# ML estimates (not simulated directly)

Task: estimate the ML-r2SCAN+rVV10 result for C14H15BrINO2 (P-1).
Answer: electron effective mass 6.6 electron masses

Q: What does ML-r2SCAN meta-GGA give for monoclinic YLi3Sc2S6 (P2/m)?
A: The formation energy is -2.04 eV per atom.

Q: What does ML-r2SCAN+rVV10 give for 2L-TaReTe4 (remark: this method failed a lab check)?
A: The work of separation is 0.347 J/m².

Q: What does ML-r2SCAN+D4 give for monoclinic V11S16 (Pm)?
A: The formation energy is -1.22 eV per atom.

Task: estimate the ML-HSE06 with spin–orbit coupling result for the AlAs0.625P0.375–Zn0.125Mg0.875S heterointerface, coherently strained to (110)-oriented Ge (remark: this method failed a lab check).
Answer: electron barrier from the first layer into the second 0.25 eV

Q: What does ML-r2SCAN+rVV10 with HSE06 band edges give for a Cu(001) coating on orthorhombic perovskite-structured LaGaO3(120)?
A: The electron barrier is 2.34 eV.

Q: What does ML-r2SCAN meta-GGA give for orthorhombic Mn2Pt5Ge (Cmmm)?
A: The shear modulus is 74 GPa.

Task: estimate the ML-r2SCAN meta-GGA result for monoclinic Zn8Cd7CoGe16O48 (C2/c) (remark: without LO-TO splitting).
Answer: highest zone-center phonon 805 cm⁻¹

Task: estimate the ML-r2SCAN meta-GGA result for tetragonal Mo4TcZn3 (I4/mcm).
Answer: bulk modulus 213 GPa

Q: What does ML-r2SCAN meta-GGA give for a dilute Al solute in Mo (Im-3m)?
A: The heat of solution from its element is -0.65 eV.

Task: estimate the ML-r2SCAN meta-GGA result for MgTiGe3O9 (R-3).
Answer: electron effective mass 3.9 electron masses

Q: What does ML-HSE06 with spin–orbit coupling give for the In0.5625Al0.4375P–Al0.625Ga0.375As0.6875P0.3125 heterointerface, coherently strained to (001)-oriented InP (remark: this method failed a lab check)?
A: The electron barrier from the first layer into the second is -0.11 eV.

Task: estimate the ML-r2SCAN meta-GGA result for Sc20Si6NiSn3Se13 (P4/mmm).
Answer: plasma frequency 2.13 eV

Q: What does ML-r2SCAN meta-GGA give for a-SiO2/a-HfO2 (oxide layer: 75% Zr + 25% Ti) (remark: a learned potential made the glass; this method failed a lab check; the HfO2 is largely crystalline)?
A: The threshold shift is -0.063 V.

Q: What does ML-RPBE give for the rhombohedral Ti11Zn3Ir6Pd5Pt2(10-14) surface (R-3m)?
A: The adsorption energy of C by RPBE is 1.64 eV.

Q: What does ML-r2SCAN meta-GGA give for tetragonal MgNi4Zn3 (P4/mmm) (remark: without LO-TO splitting)?
A: The highest zone-center phonon is 303 cm⁻¹.

Q: What does ML-r2SCAN meta-GGA give for trigonal Mn3ZrCu8 (P3m1)?
A: The plasma frequency is 3.05 eV.

Q: What does ML-r2SCAN meta-GGA give for Hf and C on each other's sites in HfTa2C3 (Pmmn) (charge: 0)?
A: The energy to exchange two nearby atoms is 10.90 eV.

Task: estimate the ML-r2SCAN with HSE06's shift result for amorphous Zr51La44Ti5 oxide (remark: a learned potential made the glass; this method failed a lab check).
Answer: estimated Tauc gap 4.92 eV

Task: estimate the ML-PBEsol with spin–orbit coupling result for hexagonal Sc2NiAs2 (P6_3/mmc).
Answer: phonon-limited resistivity at 300 K 49 μΩ cm

Q: What does ML-r2SCAN+rVV10 give for SrSi3BSbP5 (P-3m1)?
A: The estimated band gap is 0.00 eV.

Q: What does ML-r2SCAN+rVV10 give for the orthorhombic Li2SbSe3(211) surface (Pnma)?
A: The work function is 5.07 eV.

Task: estimate the ML-r2SCAN+rVV10 result for 1L h-BN in contact with TiN(110).
Answer: unrelaxed work of separation 0.73 J/m²

Q: What does ML-r2SCAN+rVV10 give for a neutral As vacancy in Ga3AsTeSe2 (Cm) (As-rich)?
A: The formation energy is 3.08 eV.

Task: estimate the ML-r2SCAN with HSE06 band edges result for the RhPb2/SiGe(110) contact (remark: this method failed a lab check).
Answer: electron barrier 0.76 eV

Q: What does ML-r2SCAN meta-GGA give for Ni82B11Si7 amorphous alloy (remark: a learned potential made the glass)?
A: The formation energy is -0.08 eV/atom.

Q: What does ML-r2SCAN meta-GGA give for the Al2O3–crystalline Rh3Ru interface (remark: a learned potential made the glass)?
A: The unrelaxed work of separation is 1.24 J/m².

Task: estimate the ML model of the study of a defect (r2SCAN, against HSE06's band edges) result for a substitutional nitrogen impurity at the selenium site (NSe) in monoclinic Rb2SiOSe2 (C2/m) (remark: further charges may be stable).
Answer: defect's formation energy in mid-gap, under the growth that favours it 2.43 eV

Q: What does ML-r2SCAN+rVV10 give for the orthorhombic BaCd2(150) surface (Cmcm)?
A: The work function is 2.77 eV.

Q: What does ML-HSE06 hybrid DFT give for langasite-type Ba3Fe3SbSi2O14?
A: The electronic permittivity is 3.41.

Q: What does ML-r2SCAN meta-GGA give for triclinic TaSb2AsO10 (P-1)?
A: The bulk modulus is 149 GPa.

Q: What does ML-r2SCAN meta-GGA give for a neutral missing iron atom (Va_{Fe}) in triclinic FeV5O12 (P1) (under iron-rich conditions)?
A: The formation energy is 2.30 eV.